Neural-network predictions (not first-principles results)

Formula  Space group  Functional  Elastic tensor component C12 [GPa]
Y₁₆Sn₈Se₅S₃₅  P4/mmm, tetragonal  ML-r²SCAN+rVV10  44
Ba₂SrBiAs  Cmc2₁, orthorhombic  ML-r²SCAN+rVV10  19
MgFeRu2C  P4/mmm  ML-r2SCAN  115
AgPd₅Ge  P4/mmm, tetragonal  ML-r2SCAN  135
Nd₂Rh₂PtSi₃  Amm2, orthorhombic  ML-r2SCAN  110
Sr₃Cu₂Ge₇  Cmmm, orthorhombic  ML-r2SCAN  40
Ta₃Ti₃Mn₃PdPt₂  I4̄m2, tetragonal  ML-r2SCAN  126
La₉In₂GaCo₃Au₃  P4/mmm, tetragonal  ML-r2SCAN  43
AsCu₆O₈  Fm3̄m, cubic  ML-r2SCAN  120
MgNi2Cu  Fm-3m  ML-r2SCAN  124
MgZr₆Rh₅  Immm, orthorhombic  ML-r2SCAN  122
SrCoF₅  P1, triclinic  ML-r²SCAN+U  32
Sr4FeSbO8  Cmmm  ML-r²SCAN+U  69
Ce3VCr2Te8  Pmm2  ML-r2SCAN  33
Y₂Ir₄RhGe₃  P4̄m2, tetragonal  ML-r2SCAN  150
Se₄Ca₃Rh₂  C2/m, monoclinic  ML-r2SCAN  42
Mo₅CdSe  P4/mmm, tetragonal  ML-r2SCAN  119
Y3MnIn4Ge2Rh7  P4/mmm  ML-r2SCAN  97
Lu₈Co₈SiGe₇P₄  C2/m, monoclinic  ML-r2SCAN  77
WNb₄B₆  Cmmm, orthorhombic  ML-r2SCAN  150
Y₃ScO₆  R3̄, rhombohedral  ML-r2SCAN  114
RhIr₃In₄  P4/mmm, tetragonal  ML-r2SCAN  142
ErPt6S8  R-3  ML-r2SCAN  77
CaHf₂CuTe₂P₂  P4̄2m, tetragonal  ML-r2SCAN  44